ML estimates for real and hypothetical materials (not first-principles results)

| formula | symmetry | functional | index of refraction (n) |
|---|---|---|---|
| CaTi6V4Fe6N8O21 | Cm | ML-r²SCAN+U and HSE06 | 2.59 |
| GeTi₃O₈ | Ia3̄ | ML-HSE06, of the electrons alone, at long wavelengths | 2.35 |
| Ba2Ag2Zn2S5 | C2/m | ML-r2SCAN | 2.44 |
| Mg₂Mo₃O₈ | P1̄ | ML-HSE06, on the structure from r²SCAN+U, of the electrons alone, at long wavelengths | 2.26 |
| Hg₂Sn₂SF₆ | Fd3̄m | ML-HSE06 | 2.03 |
| Cu₂Be₁₃Te₁₄ | P3m1 | ML-HSE06 | 2.70 |
| Zr₁₁CdO₂₄ | Pmm2 | ML-HSE06 | 2.23 |
| AgGdSe2 | Pnma | ML-r²SCAN+rVV10 and HSE06 | 2.71 |